All results below come from a machine-learned surrogate that estimates what the named method would give; none is a calculation or measurement. Some random noise has been added.

The estimated r2SCAN result for the segregation energy per dopant atom of an interstitial Pt atom at the boundary between Si(110) and a film of Mo (bcc) (remark: an idealized interface) is -2.5 eV.
The segregation energy (minimum dopant energy over interface sites minus its energy within the semiconductor) that estimated r2SCAN assigns to the Ti2Pd3 (relaxed from COD 1522188)/Si(001) heterointerface hosting the Hf_i defect (remark: an idealized interface) is -3.2 eV.
Method: estimated r2SCAN; property: best-site segregation energy; structure: one Co atom in an interstitial position at the interface of V2Ga5 on SiGe(001) (remark: an idealized interface); value: -1.7 eV.
Q: What is the estimated r2SCAN dopant segregation energy for the Mo interstitial at the YGe (CrB type)/Ge(001) interface (remark: an idealized interface)? A: -1.71 eV.
The estimated r2SCAN prediction for the segregation energy (best interface site versus semiconductor bulk, negative values favour pile-up) of the As-on-Si substitution at the interface of ErSi on SiGe(001) (remark: an idealized interface) is -2.3 eV.
When the Zr interstitial at an interface site in the PdCu3/Si(110) stack (remark: an idealized interface) is treated with estimated r2SCAN, the interface segregation energy is about -3.08 eV.
Q: What is the estimated r2SCAN interface segregation energy (referenced to the dopant inside the semiconductor, negative if the best interface site attracts it) for one Al atom in place of a host Si atom at the plane of contact between Cr3Si and Si(001) (remark: an idealized interface)? A: about -1.13 eV.
Our estimated r2SCAN estimate of the bulk-to-interface transfer energy (dopant energy at the best interface site minus that in the semiconductor) for substitutional Se at the Ge(001) face beneath a layer of TiAl2 (relaxed from COD 1528043) (remark: an idealized interface) is about -2.73 eV.
In this work, the best-site segregation energy for Ru at an interstitial site where Pt2Ge (Fe2P type) meets Si(001) (remark: an idealized interface) at the estimated r2SCAN level is about -2.8 eV.
Estimated r2SCAN puts the dopant segregation energy (positive if the dopant prefers the semiconductor interior to every interface site) for an interface between Mo3Si and Si(110) containing a single B interstitial (remark: an idealized interface) at -3.69 eV.
Note that the estimated r2SCAN best-site segregation energy (interface minus semiconductor interior) for C on the Ge sublattice in the interfacial region of Ti2Ga3/Ge(111) (remark: an idealized interface) is -1.3 eV.
The estimated r2SCAN interfacial dopant segregation energy for an interstitial Mo atom at the boundary between Ge(111) and a film of Ca5Si3 (remark: an idealized interface) is -0.6 eV.
At the estimated r2SCAN level, the segregation energy per dopant atom for the Er3Si5/Si(110) heterointerface hosting C occupying one Si site (remark: an idealized interface) is about -0.7 eV.
The entry for the H interstitial placed at the Os (hcp)-on-Si(110) interface (remark: an idealized interface) records the estimated r2SCAN segregation energy (dopant energy at the best interface site minus that inside the semiconductor) as about -0.72 eV.
Within estimated r2SCAN, the segregation energy (final minus initial energy as the dopant leaves the semiconductor interior for the best interface site) for the Al_Si substitutional defect at the buried interface of Pt3In-covered Si(110) (remark: an idealized interface) comes to -1.7 eV.
Result for Ge substituting for Si at the interface of Si(001) with an overlayer of Hf3Ge2 (U3Si2 type) (remark: an idealized interface), estimated r2SCAN level, minimum segregation energy (interface minus semiconductor interior, at the most favourable site): about 0.3 eV.
The estimated r2SCAN number for the segregation energy (negative when the best interface site is more stable than a site inside the semiconductor) of an interstitial Ta atom where amorphous Y0.8Sr0.2O1.4 meets Si(001) (remark: an idealized interface; a learned potential made the glass) is -0.2 eV.
